Machine-learning estimates, not calculations

monoclinic hafnium dioxide, lithium–beryllium complex (Li_Hf–Beᵢ)
functional: estimated HSE06 hybrid DFT
remark: shallow levels aren't counted
(2+/+) double donor level above the valence band: 0.43 eV

4H-carborundum, aluminum–sodium complex (Al_Si–Naᵢ)
functional: surrogate HSE06 hybrid DFT
pair binding energy ((Al_Si–Naᵢ)⁰ formed from Al_Si⁻ + Naᵢ⁺, energy released on pairing): 0.63 eV

θ-aluminium oxide, vacancy-assisted diffusion of substitutional manganese on aluminum sites, charge state -3
functional: ML-r2SCAN meta-GGA
migration barrier: 2.58 eV

gallium mononitride, lanthanum–nitrogen complex (La_Ga–Nᵢ)
functional: ML-HSE06 hybrid DFT
pair binding energy ((La_Ga–Nᵢ)²⁺ formed from La_Ga⁰ + Nᵢ²⁺, energy released on pairing): 0.22 eV